{"compound": "Sm₅Ga₂Te₂", "space_group": "Cmce, orthorhombic", "method": "ML-DFT-r2SCAN", "ρ [g/cc]": 7.53}
{"compound": "copper aluminum diselenide (CuAlSe₂)", "space_group": "I4̄2d, tetragonal", "system": "Au dopant on a Cu site (AuCu)", "method": "ML-DFT-HSE06", "remark": "further charges may be stable", "(+1/0) defect level below the bottom of the conduction band [eV]": 1.87}